Provenance: each value below was estimated by a machine-learned model emulating the named method, and none was calculated or measured. Some random noise has been added.

Estimated hybrid DFT (HSE06) puts the complex binding energy (positive = bound) for neutral defects for a vacancy of Ge next to S on O's site in alpha-quartz GeO2 (P3121) at about 7.11 eV.
The short answer is that the estimated hybrid DFT (HSE06) binding energy (positive if they attract) (between neutral defects) for the F-Fe pair (F_i–Fe_i) in rutile (titanium dioxide) is 3.06 eV.
Using estimated hybrid DFT (HSE06), we find that the association energy (energy released on pairing) for neutral defects for Co on the Ce site next to P on the O site in ceria (CeO2) (Fm-3m) is 5.5 eV.
For the complex formed by a carbon dopant on an oxygen site and an oxygen-site vacancy (C_O–V_O) in wurtzite beryllium oxide, estimated hybrid DFT (HSE06) gives the binding energy E_b for neutral pair from neutral constituents (positive = bound) as 2.09 eV.
The table lists the estimated hybrid DFT (HSE06) binding energy of the complex (neutral pair from neutral constituents, positive means attraction) for the Zn$_{Ce}$–N$_{i}$ pair in fluorite ceria as 2.04 eV.
For Be on Al's site next to Ti on Al's site in zinc-blende AlAs (F-43m), we find the estimated hybrid DFT (HSE06) pair binding energy for neutral defects (energy cost of separating the pair) to be 1.9 eV.
We consider the Sc<sub>B</sub>–Li<sub>i</sub> center in zinc-blende BAs, for which the estimated hybrid DFT (HSE06) pair binding energy for neutral pair from neutral constituents (isolated defects minus complex) is 1.6 eV.
In this work, the Eb for neutral pair from neutral constituents (energy cost of separating the pair) for the Fe_i-Pd_i complex in antiferrodistortive STO at the estimated hybrid DFT (HSE06) level is 1.1 eV.
In this work, the binding energy Eb for neutral pair from neutral constituents (energy released on pairing) for the Br-Na pair (Br_O–Na_Al) in alpha-Al₂O₃ at the estimated hybrid DFT (HSE06) level is 6.9 eV.
If estimated hybrid DFT (HSE06) is used for N on As's site next to interstitial Au in cubic BAs (F-43m), the resulting binding energy E_b (energy cost of separating the pair) for neutral defects is 2.98 eV.
According to estimated hybrid DFT (HSE06), the complex binding energy (energy cost of separating the pair) for neutral pair from neutral constituents for the Ag<sub>Si</sub>–In<sub>Zr</sub> center in zircon (ZrSiO<sub>4</sub>) equals about 0.0 eV.
